Estimated by a model fitted to DFT

With ML-DFT (r2SCAN), we obtain for interstitial platinum diffusion in orthorhombic Si₂N₂O (q = +1) a migration barrier of 0.7 eV.
With surrogate hybrid DFT (HSE06), we obtain for a nitrogen–nitrogen defect pair (Nᵢ–N_{C}) in cubic diamond (C) a pairing energy (positive if bound) for (N_{C}–Nᵢ)⁰ from N_{C}⁺¹ + Nᵢ⁻¹ of 4.12 eV.
Calculations on interstitial Mn next to interstitial O in zinc-blende GaAs (F-43m) with ML-estimated hybrid DFT (HSE06) yield a pairing energy (positive if bound) for (Mnᵢ–Oᵢ)⁰ from Mnᵢ⁰ + Oᵢ⁰ of 0.35 eV.
With ML-hybrid DFT (HSE06), we obtain for a sodium–fluorine defect pair (Naᵢ–F_{O}) in α-Al₂O₃ (No. 167) (remark: shallow levels aren't counted) a (0/+2) charge transition level below the CBM of 1.49 eV.
With estimated hybrid DFT (HSE06), we obtain for Si on Ga's site next to interstitial Li in wurtzite GaN (P63mc) a pairing energy (positive if bound) for (Si_{Ga}–Liᵢ)⁺² from Si_{Ga}⁺¹ + Liᵢ⁺¹ of -0.5 eV.
Calculations on a molybdenum–lanthanum defect pair (Mo_{In}–La_{In}) in bixbyite In₂O₃ (No. 206) with estimated hybrid DFT (HSE06) (remark: shallow levels aren't counted) yield a (+1/+2) charge transition level above the VBM of 2.33 eV.
With ML-hybrid DFT (HSE06), we obtain for a hydrogen–iodine defect pair (Hᵢ–I_{O}) in β-Ga₂O₃ (No. 12) (remark: shallow levels aren't counted) a (+3/+4) charge transition level below the CBM of 3.87 eV.
With ML-predicted hybrid DFT (HSE06), we obtain for a rhenium–magnesium defect pair (Re_{Si}–Mg_{Si}) in β-Si₃N₄ (No. 176) a pairing energy (positive if bound) for n-type limit, EF = Ec of -1.74 eV.
With ML-estimated hybrid DFT (HSE06), we obtain for Ga on Zn's site next to interstitial Zn in wurtzite ZnO (P63mc) a pairing energy (positive if bound) for p-type limit, EF = Ev of -1.06 eV.
Calculations on a zinc–titanium defect pair (Zn_{C}–Ti_{Si}) in 4H-SiC with estimated hybrid DFT (HSE06) yield a pairing energy (positive if bound) for (Ti_{Si}–Zn_{C})⁺² from Ti_{Si}⁰ + Zn_{C}⁺² of 0.84 eV.
With ML-estimated hybrid DFT (HSE06), we obtain for a hafnium–arsenic defect pair (Hf_{Al}–As_{N}) in wurtzite AlN a pairing energy (positive if bound) for n-type limit, EF = Ec of 0.75 eV.
Calculations on interstitial manganese diffusion in polar orthorhombic HfO₂ (q = +1) with ML-estimated DFT (r2SCAN) yield a migration barrier of 2.38 eV.
Calculations on a tin–sodium defect pair (Sn_{Mg}–Na_{Mg}) in MgO (No. 225) with ML-estimated hybrid DFT (HSE06) (remark: shallow levels aren't counted) yield a (−1/+1) charge transition level above the VBM of 4.94 eV.
With estimated hybrid DFT (HSE06), we obtain for a chlorine–tungsten defect pair (Clᵢ–W_{Zr}) in monoclinic ZrO₂ (remark: shallow levels aren't counted) a (−1/0) charge transition level above the VBM of 3.78 eV.
With ML-predicted hybrid DFT (HSE06), we obtain for La on Cu's site next to interstitial H in Cu2O (Pn-3m) a pairing energy (positive if bound) for (La_{Cu}–Hᵢ)⁺¹ from La_{Cu}⁺¹ + Hᵢ⁰ of 1.32 eV.
With surrogate hybrid DFT (HSE06), we obtain for a lanthanum–carbon defect pair (La_{Ti}–C_{O}) in rutile TiO₂ a pairing energy (positive if bound) for EF = Ev + Eg/2 of 0.75 eV.
With surrogate hybrid DFT (HSE06), we obtain for a tin–indium defect pair (Sn_{B}–In_{B}) in h-BN (No. 194) (remark: shallow levels aren't counted) a (−1/+1) charge transition level below the CBM of 2.23 eV.
Calculations on a hafnium–hafnium defect pair (Hf_{Sn}–Hf_{Sn}) in α-SnO with ML-hybrid DFT (HSE06) yield a pairing energy (positive if bound) for neutral defects of 0.11 eV.
Calculations on interstitial iron diffusion in ordered ferroelectric HfZrO₄ (q = 0) with estimated DFT (r2SCAN) yield a migration barrier of 1.46 eV.
Calculations on Al-vacancy-assisted migration of Al-site Bi in Al (Fm-3m) (fcc) with ML-DFT (r2SCAN) yield a migration barrier of 1.04 eV.
With ML-estimated hybrid DFT (HSE06), we obtain for Lu on La's site next to a vacancy of La in rhombohedral LaAlO3 (R-3c) a pairing energy (positive if bound) for (Lu_{La}–Va_{La})⁰ from Lu_{La}⁰ + Va_{La}⁰ of 0.2 eV.
With ML-DFT (r2SCAN), we obtain for interstitial chromium diffusion in diamond-cubic Si (q = +2) a migration barrier of 0.85 eV.
With ML-estimated hybrid DFT (HSE06), we obtain for a titanium–aluminum defect pair (Ti_{Mo}–Al_{Mo}) in 2H-MoS₂ (No. 194) a pairing energy (positive if bound) for n-type limit, EF = Ec of -1.66 eV.
With ML-estimated DFT (r2SCAN), we obtain for Va_{Ni}-mediated Ga_{Ni} diffusion in fluorite-type NiSi₂ a migration barrier of 3.42 eV.
With estimated hybrid DFT (HSE06), we obtain for a tantalum–phosphorus defect pair (Ta_{Be}–P_{O}) in wurtzite BeO (remark: shallow levels aren't counted) a (+3/+4) charge transition level above the VBM of 0.9 eV.
With ML-predicted hybrid DFT (HSE06), we obtain for a zinc–lanthanum defect pair (Zn_{W}–La_{W}) in 2H-WS₂ (remark: shallow levels aren't counted) a (−2/−1) charge transition level above the VBM of 0.78 eV.
With estimated hybrid DFT (HSE06), we obtain for a phosphorus–arsenic defect pair (P_{Si}–As_{Ge}) in zinc blende SiGe (an ordered alloy) a pairing energy (positive if bound) for (As_{Ge}–P_{Si})⁺² from As_{Ge}⁺¹ + P_{Si}⁺¹ of -0.71 eV.
Calculations on a tungsten–iron defect pair (W_{In}–Fe_{Zn}) in InGaZnO₄ (No. 10) (an ordered alloy) with ML-predicted hybrid DFT (HSE06) yield a pairing energy (positive if bound) for (Fe_{Zn}–W_{In})⁺⁴ from Fe_{Zn}⁺¹ + W_{In}⁺³ of -0.88 eV.
With ML-predicted DFT (r2SCAN), we obtain for Va_{Cd}-mediated Si_{Cd} diffusion in zinc blende CdTe (q = -2) a migration barrier of 1.68 eV.
Calculations on a manganese–vacancy defect pair (Mnᵢ–Va_{O}) in rutile GeO₂ (No. 136) with ML-hybrid DFT (HSE06) yield a pairing energy (positive if bound) for (Va_{O}–Mnᵢ)⁺¹ from Va_{O}⁰ + Mnᵢ⁺¹ of 1.72 eV.
Calculations on a sodium–boron defect pair (Na_{Si}–B_{Si}) in α-quartz SiO₂ with ML-estimated hybrid DFT (HSE06) yield a pairing energy (positive if bound) for (B_{Si}–Na_{Si})⁻¹ from B_{Si}⁻¹ + Na_{Si}⁰ of 2.14 eV.
With surrogate hybrid DFT (HSE06), we obtain for a sodium–gallium defect pair (Na_{Hf}–Ga_{Hf}) in zircon-type HfSiO₄ a pairing energy (positive if bound) for (Ga_{Hf}–Na_{Hf})⁻² from Ga_{Hf}⁻¹ + Na_{Hf}⁻¹ of 0.37 eV.